Compound, Space group, System, Theory, Remark, Result
Lu2 Na4 O11 Re1 Y2, Cm, "native Re interstitial, growth conditions most conducive to defect formation", ML-r2SCAN with HSE06 band edges, further charges may be stable, defect formation enthalpy with the Fermi energy at midgap 3.79 eV
Ge2 Na4 O12 Si3, R-3c, "Si vacancy defect, growth conditions most conducive to defect formation", ML-r2SCAN with HSE06 band edges, further charges may be stable, defect formation enthalpy with the Fermi energy at midgap 5.66 eV
barium borophosphate, P3221, "Ba on the P site, growth conditions most conducive to defect formation", ML-r2SCAN with HSE06 band edges, further charges may be stable, defect formation enthalpy with the Fermi energy at midgap 4.04 eV
Be1 P2 Si1, I-42d, "Si vacancy defect, growth conditions most conducive to defect formation", ML-r2SCAN with HSE06 band edges, further charges may be stable, defect formation enthalpy with the Fermi energy at midgap 2.71 eV
rubidium pentahydrogen diphosphate, C2/c, "Rb vacancy defect, growth conditions most conducive to defect formation", ML-r2SCAN with HSE06 band edges, further charges may be stable, defect formation enthalpy with the Fermi energy at midgap 0.07 eV
Cu2 Hg1 Si1 Te4, I-42m, "Y-on-Hg substitution, growth conditions most conducive to defect formation", ML-r2SCAN+rVV10 with HSE06 band edges, further charges may be stable, defect formation enthalpy with the Fermi energy at midgap 1.70 eV
schafarzikite-type MgSb2O4, -, C-on-Sb substitution, "an ML model of the study of a defect (r2SCAN, against HSE06's band edges, with one trapped carrier's self-interaction removed)", further charges may be stable, "defect formation energy for a midgap Fermi level, minimized over the allowed atomic chemical potentials 3.06 eV"
Sn2As2Se5, P-3m1, interstitial C, "an ML model of the study of a defect (r2SCAN+rVV10, against HSE06's band edges)", further charges may be stable, "defect formation energy for a midgap Fermi level, minimized over the allowed atomic chemical potentials 2.14 eV"
Cd7 Se8 Zr1, F-43m, "Zr vacancy defect, growth conditions most conducive to defect formation", ML-r2SCAN with HSE06 band edges, further charges may be stable, defect formation enthalpy with the Fermi energy at midgap 1.01 eV
zirconium silicate, P2/c, interstitial H, "an ML model of the study of a defect (r2SCAN, against HSE06's band edges)", further charges may be stable, "defect formation energy for a midgap Fermi level, minimized over the allowed atomic chemical potentials 1.16 eV"
Al1 P1 Si1, P3m1, "C-on-P substitution, growth conditions most conducive to defect formation", ML-r2SCAN with HSE06 band edges, further charges may be stable, defect formation enthalpy with the Fermi energy at midgap 1.07 eV
ordered K1.5Rb0.5UO4, P2, "Rb vacancy defect, growth conditions most conducive to defect formation", ML-r2SCAN with HSE06 band edges, further charges may be stable, defect formation enthalpy with the Fermi energy at midgap 0.64 eV
Lu2 O5 Zr1, Cmcm, interstitial Na, "an ML model of the study of a defect (r2SCAN, against HSE06's band edges, with one trapped carrier's self-interaction removed)", further charges may be stable, "defect formation energy for a midgap Fermi level, minimized over the allowed atomic chemical potentials -0.99 eV"
germanium telluride, R3m, "Te vacancy defect, growth conditions most conducive to defect formation", ML-r2SCAN+rVV10 with HSE06 band edges, further charges may be stable, defect formation enthalpy with the Fermi energy at midgap 1.98 eV
F1 O17 Pr5 Se3 Si2, P-1, "Al-on-Si substitution, growth conditions most conducive to defect formation", ML-r2SCAN with HSE06 band edges, further charges may be stable, defect formation enthalpy with the Fermi energy at midgap -0.06 eV
MgZnSe2, Pmn21, "interstitial H, in the growth that favours it most", ML-r2SCAN+rVV10 with HSE06 band edges, further charges may be stable, defect formation enthalpy with the Fermi energy at midgap 1.95 eV